The ML-estimated thermal conductivity λ of Zr0.8Mn0.2N0.99 is usually quoted as 0.185 W/(cm K).